Wherever a method is named below, the value is a machine-learned estimate of what it would give, not a calculation or measurement. Some random noise has been added.

Next is the Ag(Sn)–Ta(Sn) pair in cassiterite (SnO2), where ML-HSE puts the binding energy (positive if they attract) (between neutral defects) at 2.6 eV.
ML-HSE | gold at an interstitial site paired with an arsenic substitutional on nitrogen (Au_i–As_N) in β-Si3N4 (P6_3/m, #176) | pair binding energy (energy released on pairing) for neutral defects | 1.1 eV
Evaluating the interstitial binding energy (relative to the existing neutral cluster and a distant neutral interstitial, positive if bound) for a single SbV defect in Si after capturing an extra N atom between lattice sites with ML-HSE gives 3.63 eV.
Evaluating the relaxed separation work for the Pt(001)/rock salt-structured LiCl(001) interface after the addition of 6.8 atoms/nm² of C (remark: this method failed a lab check: a work of adhesion's change between two substrates) with ML-r²SCAN+rVV10 gives 0.36 J m⁻².
The ML-r²SCAN+rVV10 prediction for the relaxed adhesion energy (work per area to split the interface, minimized over which surface keeps the impurity) of lithium niobate-structured LiNbO3(11-20) covered first with Mg at 8.2 atoms per nm² and then with Rh(111) (remark: this method failed a lab check: a work of adhesion's change between two substrates) is 1.71 J m⁻².
System: a single N interstitial at the interface that SiGe(100) forms with Rh (fcc) (remark: an idealized interface); functional: ML-r²SCAN; segregation energy (negative when the best interface site is more stable than a site inside the semiconductor): -1.5 eV.
The entry for the phosphorus-chromium pair (P<sub>O</sub>–Cr<sub>i</sub>) in beta-Ga<sub>2</sub>O<sub>3</sub> records the ML-HSE association energy (neutral pair from neutral constituents, positive if bound) as 2.2 eV.
Here the relaxed separation energy per unit area for the interface between Al(111) and HfO2(101) (tetragonal zirconia type) containing N at 8.9 atoms per nm² (remark: this method failed a lab check: a work of adhesion's change between two substrates) is given by ML-r²SCAN+rVV10 as 2.56 J m⁻².
With exchange and correlation described by ML-r²SCAN, the work of separation for a film of Au(111) on Ta-terminated ε-Fe2N-structured Ta2N(0001) with a sheet density of 4.1e14 H atoms per cm² at the interface (remark: not checked against measurements) is 2.8 J m⁻².
Within ML-r²SCAN, the relaxed separation energy per unit area for the interface between Sr(111) and TiAl-terminated antiperovskite-structured Ti3AlC(001) containing a sheet density of 5.1e14 P atoms per cm² (remark: not checked against measurements) comes to about 1.04 J m⁻².
